Machine-learning estimates for known or invented materials (not simulated directly):

- Pd(111) deposited on B-terminated W2B(001) (CuAl2 structure): ML-r2SCAN+rVV10 (remark: this method failed a lab check) work of separation 4.30 J/m2
- Na(110) deposited on VN(110) (rock salt structure): ML-r2SCAN+rVV10 (remark: this method failed a lab check) work of separation 1.54 J/m2